Estimated by a model fitted to DFT

Task: estimate the ML-r2SCAN result for mobile interstitial Pd in charge state +2 in GeO2 in P42/mnm (rutile).
Answer: migration barrier 0.92 eV

Q: What does ML-predicted HSE06 give for the Re_Ga-Te_N pair in wurtzite GaN in P63mc (remark: shallow levels aren't counted)?
A: The thermodynamic +1/0 level above the valence band is 2.37 eV.